Formula & Space group & System & Theory & Remark & Result \\
\hline
Li(111) deposited on BaSrTi2O6(100) [perovskite (110)] & - & - & ML-r2SCAN+rVV10 & this method failed a lab check & work of separation 1.8 J/m² \\
ZnInHfN3 (zinc indium hafnium nitride) & P63mc & (0001) surface plane & ML-r2SCAN+rVV10 & - & ionization energy 4.8 eV \\
SmRh(110)/InNbO4(110) interface & - & - & ML-r2SCAN+rVV10 with HSE06 band edges & this method failed a lab check; 4f levels left out & electron barrier 0.8 eV \\
N & Fd-3m & at 300 K & ML-r2SCAN & - & isotopically pure lattice thermal conductivity 34 W/(m K) \\
interface between Cu3Au(111) and orthorhombic perovskite-structured YAlO3(010) & - & - & ML-r2SCAN+rVV10 with HSE06 band edges & - & electron barrier 4.2 eV \\
Cmce BaSiN2(010) on I41/amd CaCrO4(101) & - & - & ML-r2SCAN+rVV10 with HSE06 band edges & - & valence offset (film less substrate) 2.9 eV \\
Zr5S4 (zirconium sulfide) & I4/m & (001) surface plane & ML-r2SCAN & - & surface energy 0.8 J/m2 \\
interface between crystalline NbZrN2 and amorphous HfSiO4 & - & - & ML-r2SCAN & a learned potential made the glass & unrelaxed work of separation 1.0 J/m² \\
HfS2 monolayer/PtTe interface & - & - & ML-r2SCAN+rVV10 & - & unrelaxed work of separation 0.3 J/m² \\
Nb3Sn–ZnTe(001) interface & - & - & ML-r2SCAN & - & interface energy 0.9 J/m² \\
FrCs2Mg3Br9 (francium cesium magnesium bromide) & Imm2 & (100) surface plane & ML-r2SCAN+rVV10 & - & ionization energy 6.4 eV \\
a-Ba3Se16Te81 & - & - & ML-r2SCAN+rVV10 & a learned potential made the glass & density 5.6 g/cm³ \\
PbSn0.75Zr0.25O3/AgTaO3 heterojunction grown on Ba0.5Pb0.5HfO3(001) & - & - & an ML model of a dielectric-dependent hybrid with spin–orbit coupling & this method failed a lab check & electron barrier from the first layer into the second -0.3 eV \\
interface between crystalline Ti3TaN4 and amorphous HfSiO4, with 7 interfacial O atoms per nm² & - & - & ML-r2SCAN & a learned potential made the glass; this method failed a lab check & effective work function 5.8 eV \\
NiAsIrSe4 & P63/mcm & - & ML-r2SCAN & - & bulk modulus 72 GPa \\
trirutile iron tellurate & - & - & ML-r2SCAN+U and HSE06 & - & static permittivity 16 \\